{"compound": "triclinic Pa3Mn4NbPt4O24", "space_group": "No. 2", "method": "ML-HSE06 hybrid DFT", "estimated VBM–CBM gap [eV]": 2.03}
{"compound": "SrRhTeO6", "space_group": "P312", "method": "ML-HSE06 hybrid DFT", "estimated VBM–CBM gap [eV]": 1.85}
{"compound": "trigonal K3Cu2PdI9", "space_group": "No. 164", "method": "ML-HSE06 hybrid DFT", "estimated VBM–CBM gap [eV]": 0.00}
{"compound": "rhombohedral Ca3Hf2MgO8", "space_group": "No. 148", "method": "ML-HSEsol", "estimated VBM–CBM gap [eV]": 6.08}
{"compound": "tetragonal HgSb4", "space_group": "No. 92", "method": "ML-HSE06 hybrid DFT", "estimated VBM–CBM gap [eV]": 0.49}
{"compound": "monoclinic MgScSiN3", "space_group": "No. 9", "method": "ML-GW (G0W0 from r2SCAN)", "estimated VBM–CBM gap [eV]": 4.81}
{"compound": "rhombohedral Sr3CsO6", "space_group": "No. 148", "method": "ML-HSE06 hybrid DFT", "estimated VBM–CBM gap [eV]": 1.21}
{"compound": "hexagonal Ag3As", "space_group": "No. 194", "method": "ML-HSE06+D3", "estimated VBM–CBM gap [eV]": 0.00}
{"compound": "BeSe", "space_group": "P63mc", "method": "ML-HSEsol", "estimated VBM–CBM gap [eV]": 3.91}
{"compound": "monoclinic Li2MgNb4O8", "space_group": "No. 10", "method": "ML-HSE06 hybrid DFT", "estimated VBM–CBM gap [eV]": 2.27}
{"compound": "RaSr2Re2O9", "space_group": "R-3m", "method": "ML-HSE06 hybrid DFT", "estimated VBM–CBM gap [eV]": 0.18}
{"compound": "monoclinic Rb6U2Mo4O21", "space_group": "No. 5", "method": "ML-HSE06 hybrid DFT", "estimated VBM–CBM gap [eV]": 4.11}